La2YS4 (I4/mmm) / ML-r²SCAN+rVV10 / Fermi velocity vF (rms) 5.5 ×10⁵ m/s
Sr6AlIn12Ga10Ag9 (P-1) / ML-r²SCAN / Fermi velocity vF (rms) 6.7 ×10⁵ m/s
ScNi2P (Pnma) / ML-r²SCAN / Fermi velocity vF (rms) 2.2 ×10⁵ m/s
Ni12GaB5 (Immm) / ML-r²SCAN / Fermi velocity vF (rms) 2.2 ×10⁵ m/s